Machine-learning estimates, not calculations

Task: estimate the ML-predicted r²SCAN+rVV10 result for a FeSe2(010)/MgCO3(10-14) junction.
Answer: W_sep 0.47 J/m^2